Learned estimates of DFT results for possibly hypothetical materials (not calculations).

Calculations on the a-SiO2/a-HfO2 interface with Mo–Gd oxide interlayer (cation ratio 75:25) with ML-r2SCAN meta-GGA (remark: a learned potential made the glass; this method failed a lab check; the HfO2 is largely crystalline) yield a ΔVT of -0.271 V.
With ML-r2SCAN meta-GGA, we obtain for the Mo3P/AlSb (110) interface an interface energy E_int of 1.13 J m-2.
Calculations on VH2 on Ge(001) with ML-r2SCAN with HSE06 band edges (remark: this method failed a lab check) yield an n-type Schottky barrier of 0.54 eV.
Calculations on a-Al27.2Hf14O38.8N20 with ML-r2SCAN+rVV10 (remark: a learned potential made the glass) yield an E-modulus of 171 GPa.
With ML-r2SCAN with HSE06 band edges, we obtain for Al on C's site in Si7C6 (P2221) (remark: further charges may be stable) a (0/-) charge transition level above the VBM of 1.24 eV.
With ML-r2SCAN meta-GGA, we obtain for the (10-14) surface of MgTi2(PO4)3 (R-3c) a surface energy γ of 0.81 J m-2.
With ML-r2SCAN meta-GGA, we obtain for the (010) facet of monoclinic Ba2LaF7 (Cm, #8) a surface energy γ of 0.52 J m-2.
With ML-r2SCAN meta-GGA, we obtain for Y2Au3 (P63/mmc) a free-carrier plasma frequency of 3.94 eV.
With ML-r2SCAN meta-GGA, we obtain for CdBe on amorphous ZrO2 (remark: a learned potential made the glass; this method failed a lab check) an eWF of 3.68 eV.
With ML-r2SCAN+rVV10 with HSE06 band edges, we obtain for HoRh (110) [Pm-3m] on CaSnO3 (10-14) [R-3] (remark: this method failed a lab check; 4f levels left out) an n-type Schottky barrier of 0.40 eV.
Calculations on Zr2OS3 (C2/m) (at 300 K) with ML-r2SCAN+rVV10 yield a kL (no isotope scattering) of 7.6 W m-1 K-1.
Calculations on the (331) facet of cubic Ga7AlSb8 (F-43m, #216) (from the bulk band edges) with ML-r2SCAN meta-GGA yield a VBM depth below vacuum of 4.62 eV.
With ML-HSE06 hybrid DFT, we obtain for the (001) facet of triclinic SrZrV2O8 (P-1, #2) (from the bulk band edges) a VBM depth below vacuum of 8.02 eV.
Calculations on Y2In on InAlAs2(110) with ML-r2SCAN meta-GGA yield an interface energy E_int of -1.29 J m-2.
With ML-r2SCAN with HSE06 band edges, we obtain for a N-on-O substitution in monoclinic Th(SO4)(TeO3) (P2_1/c, #14) (remark: further charges may be stable) a (0/-) charge transition level above the VBM of 1.87 eV.
With ML-r2SCAN+rVV10, we obtain for amorphous Sn60W26Mg14 oxide (remark: a learned potential made the glass) an E_form of -2.01 eV per atom.